| crystal | symmetry | functional | volumetric mass density [g/cc] |
|---|---|---|---|
| Ag2 Au8 Ba1 Co4 Sn8 | P3m1 | ML-r2SCAN | 11.0 |
| Hf2 Ru5 Si2 Ta1 | P4/mbm | ML-r2SCAN | 12.1 |